At the ML-DFT-r2SCAN level, non-crystalline Ge₀.₈₄Ta₀.₁₆OxNy (N/(N+O) = 0.4) (remark: a learned potential made the glass) shows an energy of formation of -1.56 eV/atom.
According to ML-r²SCAN+D3, non-crystalline Ge₁₃S₄₈Se₁₇Si₂₂ (remark: a learned potential made the glass) has an energy of formation of -0.45 eV/atom.
According to ML-r²SCAN+D3, amorphous Si17As8Se75 (remark: a learned potential made the glass) has an energy of formation of -0.18 eV/atom.
According to ML-DFT-r2SCAN, amorphous Se67Al33 oxynitride with 32% N (remark: a learned potential made the glass) has an energy of formation of -1.56 eV/atom.
At the ML-r²SCAN+D3 level, amorphous Si19Ge12Te69 (remark: a learned potential made the glass) shows an energy of formation of 0.05 eV/atom.
According to ML-r²SCAN+D3, non-crystalline Ge₂₈S₂₅Se₄₇ (remark: a learned potential made the glass) has an energy of formation of -0.18 eV/atom.
According to ML-DFT-r2SCAN, amorphous Sb71Sc29 oxynitride with 5% N (remark: a learned potential made the glass) has an energy of formation of -2.10 eV/atom.
At the ML-DFT-r2SCAN level, amorphous Se96Y4 oxynitride with 10% N (remark: a learned potential made the glass) shows an energy of formation of -1.42 eV/atom.
At the ML-r²SCAN+D3 level, amorphous Ga40S60 (remark: a learned potential made the glass) shows an energy of formation of -0.74 eV/atom.
According to ML-DFT-r2SCAN, amorphous Al50As36Mg14 oxide (remark: a learned potential made the glass) has an energy of formation of -2.68 eV/atom.
According to ML-r²SCAN+D3, non-crystalline Ga₉Ge₄₂Sb₂₇Te₂₂ (remark: a learned potential made the glass) has an energy of formation of -0.01 eV/atom.
At the ML-DFT-r2SCAN level, non-crystalline Ge₀.₉₅Mg₀.₀₅OxNy (N/(N+O) = 0.18) (remark: a learned potential made the glass) shows an energy of formation of -1.81 eV/atom.
According to ML-DFT-r2SCAN, non-crystalline Sc₀.₆₅Te₀.₃₅OxNy (N/(N+O) = 0.08) (remark: a learned potential made the glass) has an energy of formation of -2.55 eV/atom.
According to ML-DFT-r2SCAN, non-crystalline Si₀.₄₂Al₀.₃₃Mg₀.₂₅O₁.₅₈₅ (remark: a learned potential made the glass) has an energy of formation of -2.99 eV/atom.
At the ML-DFT-r2SCAN level, non-crystalline Si₀.₆Sc₀.₃Al₀.₁O₁.₈ (remark: a learned potential made the glass) shows an energy of formation of -3.14 eV/atom.
At the ML-DFT-r2SCAN level, amorphous Ta41Al39Mg20 oxide (remark: a learned potential made the glass) shows an energy of formation of -3.02 eV/atom.
At the ML-r²SCAN+D3 level, non-crystalline As₁₁Se₅₅Si₈Te₂₆ (remark: a learned potential made the glass) shows an energy of formation of -0.05 eV/atom.
According to ML-r²SCAN+D3, non-crystalline As₂₆Ge₃₁Se₄Si₈Te₃₁ (remark: a learned potential made the glass) has an energy of formation of 0.06 eV/atom.
At the ML-r²SCAN+D3 level, non-crystalline As₈Se₈₅Si₇ (remark: a learned potential made the glass) shows an energy of formation of -0.03 eV/atom.
According to ML-r²SCAN+D3, non-crystalline Ge₃₆S₂₃Te₄₁ (remark: a learned potential made the glass) has an energy of formation of -0.06 eV/atom.
At the ML-DFT-r2SCAN level, amorphous Sc61Se39 oxynitride with 12% N (remark: a learned potential made the glass) shows an energy of formation of -2.56 eV/atom.
At the ML-DFT-r2SCAN level, amorphous Ta50Ge32Ti18 oxynitride with 39% N (remark: a learned potential made the glass) shows an energy of formation of -1.93 eV/atom.
At the ML-DFT-r2SCAN level, non-crystalline Al₀.₉₇Sc₀.₀₃O₁.₅ (remark: a learned potential made the glass) shows an energy of formation of -3.12 eV/atom.
According to ML-r²SCAN+D3, non-crystalline S₇₁Sb₂₂Te₇ (remark: a learned potential made the glass) has an energy of formation of -0.04 eV/atom.